Predictions of a model fitted to DFT for real and hypothetical materials (not calculations):

When interstitial H in WO3 [Pbcn] is calculated with ML-r2SCAN with HSE06 band edges (remark: further charges may be stable), the transition level above valence band (+1/0) is 2.90 eV. We ran ML-DD-RSH-CAM on Se-site I in Mg6SeS5 [C2/m] (remark: further charges may be stable) and found that its transition level above valence band (+1/0) is 3.95 eV. When a P vacancy defect in ScAgP2Se6 [P-31c] is calculated with ML-HSE06 hybrid DFT (remark: further charges may be stable), the transition level above valence band (+1/0) is 1.10 eV. We ran ML-r2SCAN+rVV10 with HSE06 band edges on Cu-site Pd in CdCu2GeTe3S [Cm] (remark: further charges may be stable) and found that its transition level above valence band (+1/0) is 0.25 eV. We ran ML-HSE06 hybrid DFT on Tm vacancy in Ba3Tm4O9 [R3] (remark: further charges may be stable; 4f levels left out) and found that its transition level above valence band (+1/0) is 0.84 eV. When Cu-site Cr in AlInCu2S4 [I-42m] is calculated with ML-DD-RSH-CAM (remark: further charges may be stable), the transition level above valence band (+1/0) is 1.74 eV. When Ag-site Sr in CdAg2GeTe2Se2 [C2] is calculated with ML-HSE06 hybrid DFT (remark: further charges may be stable), the transition level above valence band (+1/0) is 0.78 eV. We ran ML-DD-RSH-CAM on the H interstitial in PtAgO2 [P2/m] (remark: further charges may be stable) and found that its transition level above valence band (+1/0) is 1.91 eV. We ran ML-r2SCAN with HSE06 band edges on O-site N in PInO4 [Cmmm] (remark: further charges may be stable) and found that its transition level above valence band (+1/0) is 0.30 eV. When Co on Si's site in ZnSiAsP [Cc] is calculated with ML-HSE06 hybrid DFT (remark: further charges may be stable), the transition level above valence band (+1/0) is 0.08 eV. When Si on Al's site in Ag2InAlSe4 [I-4] is calculated with ML-HSE06 hybrid DFT (remark: further charges may be stable), the transition level above valence band (+1/0) is 1.60 eV. We ran ML-r2SCAN with HSE06 band edges on Sr-site Ni in TaRhSr4O8 [Cmmm] (remark: further charges may be stable) and found that its transition level above valence band (+1/0) is 0.55 eV. We ran ML-r2SCAN with HSE06 band edges on Ag on Nb's site in AgMg2Nb2O8 [P-1] (remark: further charges may be stable) and found that its transition level above valence band (+1/0) is 0.58 eV. When O-site F in In6PtGe2O9 [Fm-3m] is calculated with ML-r2SCAN with HSE06 band edges (remark: further charges may be stable), the transition level above valence band (+1/0) is 2.56 eV. When a K vacancy defect in K3PS4 [Pnma] is calculated with ML-r2SCAN+rVV10 with HSE06 band edges (remark: further charges may be stable), the transition level above valence band (+1/0) is 0.43 eV. We ran ML-DD-RSH-CAM on antisite Li on the S sublattice in Li2SbS3 [P-1] (remark: further charges may be stable) and found that its transition level above valence band (+1/0) is 2.15 eV. We ran ML-DD-RSH-CAM on a S vacancy defect in Ru3SeS5 [Pmn2_1] (remark: further charges may be stable) and found that its transition level above valence band (+1/0) is 0.52 eV. We ran ML-DD-RSH-CAM on the Ag interstitial in LiNbO3-type SnMgO3 (remark: further charges may be stable) and found that its transition level above valence band (+1/0) is 5.26 eV. When Sc-site Mn in ScAsO4 [I4_1/amd] is calculated with ML-r2SCAN with HSE06 band edges (remark: further charges may be stable), the transition level above valence band (+1/0) is 1.32 eV. When interstitial O in Hf3Sn7O20 [P2/m] is calculated with ML-HSE06 hybrid DFT (remark: further charges may be stable), the transition level above valence band (+1/0) is 0.79 eV. We ran ML-DD-RSH-CAM on Se on Hg's site in HgBe4Se5 [R3m] (remark: further charges may be stable) and found that its transition level above valence band (+1/0) is 0.46 eV. We ran ML-DD-RSH-CAM on Si on B's site in NaGeB3 [Pa-3] (remark: further charges may be stable) and found that its transition level above valence band (+1/0) is 2.08 eV. We ran ML-HSE06 hybrid DFT on Na-site Pm in Na3Sb [Fm-3m] (remark: further charges may be stable; 4f levels left out) and found that its transition level above valence band (+1/0) is 1.19 eV. We ran ML-r2SCAN+rVV10 with HSE06 band edges on V on Cd's site in Cd3SiTe2Se2S [P-1] (remark: further charges may be stable) and found that its transition level above valence band (+1/0) is 0.78 eV. We ran ML-DD-RSH-CAM on S vacancy in Ba2SiS4 [Pnma] (remark: further charges may be stable) and found that its transition level above valence band (+1/0) is 2.25 eV. We ran ML-r2SCAN with HSE06 band edges on interstitial Mg in Ca6HfMg5O13 [P-1] (remark: further charges may be stable) and found that its transition level above valence band (+1/0) is 5.61 eV. When a Se vacancy defect in Ag2Nd2O2TeSe [P4mm] is calculated with ML-HSE06 hybrid DFT (remark: further charges may be stable; 4f levels left out), the transition level above valence band (+1/0) is 0.32 eV. We ran ML-HSE06 hybrid DFT on an O vacancy defect in SrGeTeO6 [P-6c2] (remark: further charges may be stable) and found that its transition level above valence band (+1/0) is 2.35 eV. When interstitial O in TiHfNd2O7 [Cmme] is calculated with ML-r2SCAN with HSE06 band edges (remark: further charges may be stable; 4f levels left out), the transition level above valence band (+1/0) is 0.86 eV. When Sc-site Mn in Sc2O3 [Ia-3] is calculated with ML-HSE06 hybrid DFT (remark: further charges may be stable), the transition level above valence band (+1/0) is 1.92 eV. When the H interstitial in TiO2 [I4_1/amd] is calculated with ML-HSE06 hybrid DFT (remark: further charges may be stable), the transition level above valence band (+1/0) is 3.68 eV. We ran ML-DD-RSH-CAM on Ca-site La in SnCaSr [Pnma] (remark: further charges may be stable) and found that its transition level above valence band (+1/0) is 0.61 eV.